At the ML-r2SCAN+rVV10 level, Cl13FrH2IrTl5 (P1, #1) shows a cohesive energy with spin-orbit coupling of 2.77 eV/atom.
At the ML-DFT-r2SCAN level, Mn3CuN (Pm-3m) shows a cohesive energy with spin-orbit coupling of 4.04 eV/atom.
At the ML-DFT-r2SCAN level, Y4SiPTe2 (P2/m) shows a cohesive energy with spin-orbit coupling of 5.14 eV/atom.
According to ML-DFT-r2SCAN, IrO4Pd (Cmmm, #65) has a cohesive energy with spin-orbit coupling of 4.38 eV/atom.
At the ML-DFT-r2SCAN level, Mn2Ni3Pt2 (C2/m) shows a cohesive energy with spin-orbit coupling of 4.66 eV/atom.
At the ML-r2SCAN+rVV10 level, Bi2Pd3Rh2Sb2 (P3m1, #156) shows a cohesive energy with spin-orbit coupling of 4.02 eV/atom.
According to ML-DFT-r2SCAN, Ni8Sn2Ti (C2/m, #12) has a cohesive energy with spin-orbit coupling of 4.48 eV/atom.
According to ML-DFT-r2SCAN, CaLa2YCo (P4/mmm) has a cohesive energy with spin-orbit coupling of 3.71 eV/atom.
According to ML-DFT-r2SCAN, CsNaYBi3O7 (C2) has a cohesive energy with spin-orbit coupling of 4.15 eV/atom.
At the ML-r2SCAN+rVV10 level, MgZn2Cl6 (C2/c) shows a cohesive energy with spin-orbit coupling of 3.06 eV/atom.
According to ML-DFT-r2SCAN, AlAuMn (Pnma, #62) has a cohesive energy with spin-orbit coupling of 3.87 eV/atom.
At the ML-r2SCAN+rVV10 level, Cd5Mg6Se6Sr4Te9 (Cc, #9) shows a cohesive energy with spin-orbit coupling of 3.25 eV/atom.
According to ML-DFT-r2SCAN, Be2TiSn2O8 (C2/m) has a cohesive energy with spin-orbit coupling of 5.59 eV/atom.
At the ML-DFT-r2SCAN level, Eu2Ge3Zn3 (C2/m, #12) shows a cohesive energy with spin-orbit coupling of 3.03 eV/atom.
According to ML-DFT-r2SCAN, F12Na3Zn4 (Im-3, #204) has a cohesive energy with spin-orbit coupling of 3.62 eV/atom.
At the ML-DFT-r2SCAN level, YF3 (C2/c) shows a cohesive energy with spin-orbit coupling of 6.09 eV/atom.